Rough figures, taken from calculations and perturbed at random

According to approximate HSE06, the first-neighbour pair formed by substitutional F on the O site and Hf on the Al sublattice in θ-Al2O3 has a 0/-1 level, VBM-referenced of 5.17 eV.